Machine-learning estimates, not calculations

According to ML-predicted HSE06, a Li atom at an interstitial site beside Bi in place of one Si atom in diamond cubic Si (Fd-3m) has a binding energy associated with Bi_Si(+1) + Li_i(+1) → Bi_Si–Li_i(+2) of -0.36 eV. According to ML-predicted HSE06, the As_Hf-Ca_Hf complex in Hf0.5Zr0.5O2 in hafnia's polar orthorhombic form, with Hf and Zr in alternate (001) planes has a charge-conserving binding energy for As_Hf(+1) + Ca_Hf(0) → As_Hf–Ca_Hf(+1) of 0.73 eV. According to ML-estimated HSE06, Au_int^+1 in Cu2O (Pn-3m) (cuprite) has an activation energy for migration of 0.56 eV. At the ML-HSE06 level, Hf at a Zn site paired with substitutional Sn on the Zn sublattice in wurtzite ZnO (P63mc) shows an energy gain upon Hf_Zn(+2) + Sn_Zn(+2) → Hf_Zn–Sn_Zn(+4) of -1.64 eV. According to surrogate r2SCAN, mobile interstitial P in charge state +3 in rutile TiO2 has a hopping barrier for long-range diffusion of 1.41 eV. At the ML-HSE06 level, Sn on Al's site next to Zr on Al's site in w-AlN (remark: shallow levels aren't counted) shows a 0/-1 level, VBM-referenced of 4.63 eV. At the ML-HSE06 level, a complex of beryllium on the indium site and beryllium on the indium site in bixbyite In2O3 shows a binding energy (positive if they attract) (Be_In(+1) + Be_In(+1) → Be_In–Be_In(+2)) of 1.02 eV. At the estimated HSE06 level, the first-neighbour pair formed by In substituting for Zr and an extra N atom between lattice sites in monoclinic ZrO2 (P21/c) shows a charge-neutral pair binding energy of 2.46 eV. According to surrogate HSE06, C on O's site next to Zn on Si's site in α-quartz SiO2 (P3221) (remark: shallow levels aren't counted) has a position of the 0/-1 level above the VBM of 4.32 eV. According to estimated HSE06, a complex of a single Be atom replacing Hf and C on the O sublattice at nearest-neighbour separation in monoclinic HfO2 (remark: shallow levels aren't counted) has a transition level above valence band (+4/+2) of 2.25 eV. According to estimated HSE06, the nearest-neighbour pair of the Ta-on-Al substitution and substitutional Zn on the Al site in alpha-Al2O3 (R-3c) has a reaction energy gain for Ta_Al(+2) + Zn_Al(-1) → Ta_Al–Zn_Al(+1) of 1.15 eV. At the ML-estimated HSE level, the complex formed by a vanadium interstitial and a carbon substitutional in diamond-cubic Ge shows an association energy (C_Ge (q = 0) + vanadiumᵢ (q = +2) -> (C_Ge–vanadiumᵢ) (q = +2), positive means attraction) of 0.14 eV. According to estimated r2SCAN, Cl migration by the vacancy mechanism in GaN (P63mc) (wurtzite, on N's site, paired with a vacancy of N, charge +3) has a migration barrier of 3.9 eV. At the ML-estimated r2SCAN level, vacancy-assisted K on Ti sites (with V_Ti) in Ti (P63/mmc) (hcp) shows an activation energy for migration of 1.16 eV. At the ML-HSE06 level, a complex of a Si_C substitution and a vacant silicon site in 4H-SiC (P63mc) (remark: shallow levels aren't counted) shows a +1/0 level relative to the VBM of 0.86 eV. According to ML-estimated HSE06, the nearest-neighbour pair of Zn substituting for Sn and a single C atom replacing O in rutile SnO2 (P42/mnm) has a binding energy associated with C_O(+2) + Zn_Sn(-2) → C_O–Zn_Sn(0) of 2.81 eV. At the ML-HSE06 level, interstitial Pt with charge +1 in YOF (rhombohedral) shows a migration barrier of 1.63 eV. At the ML-HSE06 level, a single In atom replacing Zr paired with a single Ta atom replacing Si at nearest-neighbour distance in ZrSiO4 (I41/amd) shows a fixed-charge binding energy for In_Zr(-1) + Ta_Si(-1) → In_Zr–Ta_Si(-2) of 0.02 eV. At the ML-HSE06 level, the C_i-Na_i complex in β-Si3N4 shows a binding energy, neutral complex from neutral partners of 3.24 eV. According to ML-estimated HSE06, a vacancy of Hf next to a vacancy of Hf in zircon-type HfSiO4 (remark: shallow levels aren't counted) has a E(0/-2) − E_VBM of 1.81 eV. At the ML-estimated HSE06 level, Fe at a site normally held by B in the first coordination shell of the Ca-on-B substitution in bulk hexagonal BN shows a binding energy (positive if they attract) (between neutral defects) of 1.14 eV. At the ML-HSE06 level, the Be_Sr-Li_Sr complex in tetragonal SrTiO3 (remark: shallow levels aren't counted) shows a ε(+2/+1) measured down from the conduction band edge of 2.99 eV. At the ML-estimated HSE06 level, a complex of substitutional Ca on the La sublattice and a vacancy on the O site in hexagonal La2O3 (P-3m1) (remark: shallow levels aren't counted) shows a (0/-1) level measured from the valence band maximum of 4.4 eV. According to surrogate HSE06, interstitial As atoms in charge state +1 in GeO2 (P3121) (α-quartz) has a migration barrier of 0.92 eV. At the surrogate HSE06 level, the 1NN complex of Co at an interstitial site with the O monovacancy in crystalline InGaZnO4, with Ga and Zn ordered in rows shows a fixed-charge binding energy (q = +4) of -1.08 eV. According to estimated HSE06, a complex of a P atom occupying a Si site and a Fe_i interstitial in zinc-blende SiGe (an ordered alloy) (remark: shallow levels aren't counted) has a location of ε(+1/0) above the valence band edge of 1.09 eV. According to surrogate HSE06, Cl on As's site next to Sc on Al's site in zinc-blende AlAs (F-43m) has a binding energy for Cl_As(0) + Sc_Al(0) → Cl_As–Sc_Al(0) of 0.6 eV. According to ML-estimated HSE06, the first-neighbour pair formed by the Cr interstitial and one As atom in place of a host O atom in alpha-BeO has a complex binding energy for total charge -1 of 1.08 eV. At the surrogate HSE06 level, an extra O atom between lattice sites adjacent to the Co interstitial in 2H-MoS2 shows a binding energy associated with Co_i(0) + O_i(0) → Co_i–O_i(0) of 0.15 eV. According to estimated HSE06, Ba on Ga's site next to Cl on O's site in monoclinic Ga2O3 (remark: shallow levels aren't counted) has a E(+1/0) − E_VBM of 0.96 eV. At the estimated r2SCAN level, Mg atom at an interstitial site, q = 0 in C (diamond-cubic) shows a migration barrier of 1.85 eV. At the ML-estimated HSE06 level, K on Ca's site next to interstitial Cu in fluorite CaF2 shows a binding energy for E_F pinned at mid-gap of 0.68 eV.